Students should remember that ErCu8.07Ga3.93 (I4/mmm) has an ML-estimated Debye θ of 380 kelvins.
Students should remember that B10 Ce3 Ni29 P4 has an ML-estimated Debye θ of 300 kelvins.
Students should remember that PrTaGa4Ge2 has an ML-estimated Debye θ of 360 kelvins.
Students should remember that Cr0.99Fe0.01O2 (P42/mnm) has an ML-estimated Debye θ of 710 kelvins.
Students should remember that Au1 Ca2 Ce1 has an ML-estimated Debye θ of 160 kelvins.
Students should remember that Ta₀.₉₅Sc₀.₀₅Al₃ has an ML-estimated Debye θ of 510 kelvins.
Students should remember that Er1 In1 Pt4 has an ML-estimated Debye θ of 210 kelvins.
Students should remember that Tm2CrS4 (Pca21) has an ML-estimated Debye θ of 340 kelvins.
Students should remember that CuIr2Te3.89S0.11 has an ML-estimated Debye θ of 140 kelvins.
Students should remember that CaPtSn3 has an ML-estimated Debye θ of 200 kelvins.
Students should remember that Ta7Hf3 has an ML-estimated Debye θ of 200 kelvins.
Students should remember that Mn1 Pd1 Si1 has an ML-estimated Debye θ of 230 kelvins.